Learned estimates of DFT results for materials that may not exist.

Calculations on Sc$_{14}$WIr (space group Cmmm, No. 65) with ML-DFT-r2SCAN yield a plasma frequency of 1.69 eV.
With ML-DFT-r2SCAN, we obtain for Mg in dilute solid solution in bcc antimony a heat of solution from its element of -0.51 eV.
Calculations on InTaO$_{4}$ (indium tantalate) (space group P2/c, No. 13) with ML-DFT-HSE06 yield a static permittivity of 16.6.
With ML-DFT-r2SCAN, we obtain for Rh2Ir3Pd2 (space group C2/m) an energy of formation of 0.06 eV per atom.
With ML-r2SCAN+rVV10, we obtain for RuAl(110) on a WO$_{3}$(−101) (monoclinic tungsten trioxide structure) substrate (remark: this method failed a lab check) a work of separation of 0.90 J/m².
With ML-HSE06 + SOC, we obtain for Al0.125In0.875N/In0.1875Ga0.8125N on Al0.1875Ga0.8125N(10−10) (remark: this method failed a lab check) a hole barrier from the first layer into the second of 0.42 eV.
Calculations on P63/mmc PtSb(10-11) on Fd-3m LiZn(110) with ML-r2SCAN+rVV10 (remark: this method failed a lab check) yield a work of separation of 2.25 J/m².
With ML-r2SCAN+rVV10, we obtain for amorphous P33Si20N38H9 at 2.996 g/cm³ (remark: a learned potential made the glass) a formation energy of -0.55 eV/atom.
Calculations on Nb and Ru on each other's sites in NbRuBi (space group Pmma) (charge: 0) with ML-DFT-r2SCAN yield an energy to exchange two nearby atoms of 1.38 eV.
Calculations on largely disordered Pb$_{3}$Zr on an a-ZrO$_{2}$ substrate, with 7 interfacial O atoms per nm² with ML-DFT-r2SCAN (remark: a learned potential made the glass) yield a unrelaxed work of separation of 3.73 J/m².
Calculations on a Hf$_{2}$Si(001) contact on hexagonal MoTe$_{2}$(0001) with ML-r2SCAN+rVV10 with HSE06 band edges (remark: this method failed a lab check) yield an electron barrier of 0.40 eV.
With ML-DFT-r2SCAN, we obtain for the (11-2) surface plane of AgGa(SO$_{4}$)$_{2}$ (space group C2/m, No. 12) a surface energy of 0.41 J/m².
Calculations on As$_{2}$PTe (space group R-3m, No. 166) with ML-rev-vdW-DF2 yield an energy of formation of 0.14 eV per atom.
Calculations on a film of Hf$_{2}$Pd on ZnO(10-10) with ML-r2SCAN with HSE06 band edges (remark: this method failed a lab check) yield an electron barrier of -0.27 eV.
With ML-r2SCAN+rVV10, we obtain for amorphous Zn76Al13Si8Ga3 oxide (remark: a learned potential made the glass) a formation energy of -1.97 eV/atom.
Calculations on Sm$_{2}$CuTiO$_{6}$ (space group P2$_{1}$/c, No. 14) with ML-r2SCAN+U and HSE06 yield a static permittivity of 26.2.